Surrogate-model predictions

| crystal | space group | system | method | remark | result |
|---|---|---|---|---|---|
| α-Al2O3 | - | Mo substituting for Al paired with one P atom in place of a host O atom at nearest-neighbour distance | ML-estimated HSE06 | shallow levels aren't counted | +3/+2 thermodynamic level below the CBM 6.46 eV |
| cubic CaF2 | - | Cd_Ca substitution next to an extra, interstitial Cr atom | ML-predicted HSE06 | shallow levels aren't counted | distance of the +3/+2 level below the conduction band 7.37 eV |
| wurtzite AlN | P63mc | Zr at a site normally held by Al next to the Mn-on-Al substitution | ML-HSE06 | shallow levels aren't counted | energy of the +1/0 transition below the conduction band bottom 3.85 eV |
| anatase TiO2 | - | Ni interstitial beside interstitial N | surrogate HSE06 | shallow levels aren't counted | ε(0/-1) measured down from the conduction band edge 0.36 eV |
| diamond (C) | - | pair made of substitutional beryllium and vanadium at an interstitial site | ML-HSE06 hybrid DFT | shallow levels aren't counted | transition level ε(0/+) measured down from the CBM 2.86 eV |
| diamond cubic Si | Fd-3m | Ag on the Si sublattice as a nearest neighbour of As substituting for Si | ML-predicted HSE06 | shallow levels aren't counted | charge transition level (0/-1) below the conduction band minimum 0.31 eV |
| cubic Y2O3 | Ia-3 | As on O's site next to interstitial F | surrogate HSE06 | shallow levels aren't counted | distance of the +4/+3 level below the conduction band 4.36 eV |
| 3C-SiC | - | Cl_i-H_i complex | ML-HSE06 | shallow levels aren't counted | energy of the +2/0 transition below the conduction band bottom 1.16 eV |
| alpha-quartz SiO2 | - | Fe_i interstitial next to an extra, interstitial K atom | surrogate HSE06 | shallow levels aren't counted | +3/+2 level below the conduction band minimum 6.9 eV |
| 2H-WSe2 | P63/mmc | Ga at a site normally held by W and a single O atom replacing Se on neighbouring sites | ML-estimated HSE06 | shallow levels aren't counted | CBM-referenced depth of ε(-2/-3) 0.36 eV |
| zinc-blende GaAs | - | Al_Ga-Cl_As pair | ML-predicted HSE06 | shallow levels aren't counted | ε(+2/0) measured down from the conduction band edge 0.45 eV |
| cubic GaP | - | Zn on Ga's site next to interstitial Ni | ML-HSE06 | shallow levels aren't counted | transition level below conduction band (0/-1) 1.24 eV |